Machine-learning estimates, not calculations

## TbMg(100) grown on TiRu(111)
ML-r2SCAN+rVV10 results
work of separation: 3.6 J/m2

## InTe(100) grown on Ir₄Si₅(001)
ML-r2SCAN+rVV10 results
work of separation: 1.3 J/m2